Surrogate-model predictions for materials that may not exist (not first-principles results):

crystal; functional; remark; formation energy per atom [eV atom⁻¹]
amorphous Hf43Al37Ta20 oxide; ML-r2SCAN+rVV10; a learned potential made the glass; -3.4